Estimated by a model fitted to DFT

| Compound | Functional | Remark | Ideal work of separation (W_sep) [J/m^2] |
|---|---|---|---|
| P21/m MoTe2 (001) on a P-3m1 Ge2As2Te5 (0001) substrate | ML-estimated r²SCAN+rVV10 | this method failed a lab check: work of separation | 0.3 |
| Fd-3m HfW2(110) on Fm-3m Ni(100) | ML-estimated r²SCAN+rVV10 | - | 4.98 |